Estimates, from a fitted model

Columns: ML-estimated Debye temperature θ_D [K]; ML-estimated shear modulus μ [GPa]; ML-estimated volume modulus [GPa]
GaCdLa: 263 36.5 62
Sn2Co2Yb: 249 41.1 100
Hf2Eu2S7: 268 37.0 75
Pb0.52Bi0.5Ti0.5Co0.48O3: 322 51 100
IrGaPr: 203 30.5 110
Pd4CeSb12: 216 33.3 80
CdAlPr4: 177 19.0 43
LuSiS: 342 58 90
AuCo2Nb: 358 94 220
DySb0.04Hg0.96: 183 28.6 72
Ni3Cd0.8Ba1.2S2: 253 31.0 66
Ir3Ge7: 360 88 170
ZrRuP0.9Si0.1 (P-62m): 365 96 200
MnLa2PO6: 427 60 140
RhAl3Y: 400 67 110
MoNSPBr6: 130 6.1 11
Sr3Ta: 131 8.2 17
Be17Zr2: 936 134 130
Sc6Br7Al16: 362 36.3 59
NiCr4MnO8: 548 69 200
C0.25N0.75: 287 7.6 12
Fe2EuN2: 387 68 90
AlSnGd: 285 43.2 68
SnGaLi: 299 30.9 46
Ag0.8Na0.2InO2 (R-3m): 300 35.5 120
CCoN3: 498 53 100
IrCe2PrO6: 350 56 150
Ni2CaGe2: 323 40.1 90
As2Eu0.96K0.04Mn2: 260 33.6 47
HfPPd: 291 69 170
SnSr2Te2O2 (P2_1/m): 209 20.7 44
Sm3Ga4Ge4: 290 42.6 76